Estimated by a model fitted to DFT

Calculations on Pm-3m YPd3(111) on Fm-3m NiSi2(111) with ML-estimated r²SCAN+rVV10 yield a work of separation (WoS) of 2.95 J m⁻².